Machine-learning estimates for real and hypothetical materials:

## β-Al0.75Ga1.25O3/β-AlGaO3 on β-Al0.25Ga1.75O3(−201)
an ML model of a dielectric-dependent hybrid + spin-orbit coupling results
remark: this method failed a lab check
valence band offset ΔEv (positive if lower in β-AlGaO3): 0.08 eV

## B2Al2C (P63/mmc), (0001) surface
an ML model of the study of adsorption in HSE06+D4 (starting from r2SCAN's structures) results
O adsorption energy (HSE06+D4): -1.64 eV

## CaI2 (Pbca)
ML-r2SCAN, averaged at 300 K, over all directions results
mean hole effective mass mh*: 2.25 m0

## amorphous SiO2/HfO2 with an oxide layer of 50% Cs and 50% U
ML-r²SCAN results
remark: a learned potential made the glass; this method failed a lab check; the HfO2 is largely crystalline
Vth change: -0.859 V

## amorphous Si75Al25 oxynitride with 63% N
ML-r2SCAN with HSE06's shift results
remark: a learned potential made the glass; this method failed a lab check
estimated optical band gap Eg from the Tauc plot: 4.97 eV

## SmLaO4 (I41/a)
ML-HSE06 results
E_form: -3.00 eV per atom

## Y0.5Bi0.5InO3/LaInO3 on BaTiO3(001)
an ML model of a dielectric-dependent hybrid + spin-orbit coupling results
remark: this method failed a lab check
valence band offset ΔEv (positive if lower in LaInO3): 0.74 eV

## digallium triselenide (C2/m), H_i defect
ML-HSE06 results
remark: further charges may be stable
(0/+) CTL above the VBM: 1.30 eV

## nickel (P63/mmc), migration of the nickel interstitial, path: the easiest
ML-r2SCAN on a learned potential's paths results
migration barrier: 0.17 eV

## Zr2VN3 (I4/mmm), (001) surface
ML-r²SCAN results
surface energy: 1.37 J m-2

## amorphous silicon titanium gallium oxide (Ti/(Si+Ti+Ga) = 0.17, Ga/(Si+Ti+Ga) = 0.15)
ML-r²SCAN results
remark: a learned potential made the glass
formation energy: -2.87 eV per atom

## film of rhombohedral TeO3(12-32) on cubic LaAlO3(110), lattice match 2
ML-r2SCAN+rVV10 results
remark: this method failed a lab check
work of separation per unit area: 2.64 J m-2

## film of orthorhombic CaMnO3(010) on trigonal CaCd2As2(0001)
ML-r2SCAN+rVV10 results
remark: this method failed a lab check
work of separation per unit area: 1.51 J m-2

## Ca4Ru2O9 (P21/c), Ru_Ca defect
ML-r2SCAN with HSE06 band edges results
remark: further charges may be stable
(-/0) CTL above the VBM: 2.33 eV

## K5Y2Si4O13F (P21/m), O on F's site, in the growth that favours it most
ML-r2SCAN with HSE06 band edges results
remark: further charges may be stable
formation energy (EF = Eg/2): 0.10 eV

## cubic BP(111)B/monoclinic Ga2O3(100) heterostructure
ML-r2SCAN+rVV10 with HSE06 band edges results
valence band offset ΔEv (positive if lower in Ga2O3): 3.56 eV

## film of VH2 on ZnS(001)
ML-r²SCAN results
interfacial energy: 0.89 J m-2

## amorphous Ba-Sr-O (cation ratio Ba:Sr = 76:24)
ML-r2SCAN+rVV10 results
remark: a learned potential made the glass
density: 5.28 g cm⁻³

## SnPtO4 (P-4m2), Sn_i defect, at the chemical potential limit most favorable to the defect
ML-r2SCAN with HSE06 band edges results
remark: further charges may be stable
formation energy (EF = Eg/2): 4.53 eV

## ordered Cd0.25Mg0.75Se (Pmn21), Li_Mg defect
an ML model of the study of a defect (r2SCAN+rVV10, against HSE06's band edges) results
remark: further charges may be stable
defect formation energy at mid-gap under the most favorable growth conditions: 0.29 eV

## SiV4O12 (P1)
ML-HSE06 results
estimated E_gap: 3.18 eV

## film of Ti3Pd5 on InGaP2(110)
ML-r2SCAN with HSE06 band edges results
remark: this method failed a lab check
n-type barrier height: 0.78 eV

## GaAs (R-3), As migration by the vacancy mechanism, charge: -3, path: the easiest
ML-r2SCAN on a learned potential's paths results
migration barrier: 1.26 eV

## Y2MgGeO6 (R3)
ML-r²SCAN results
low-frequency dielectric constant: 15.7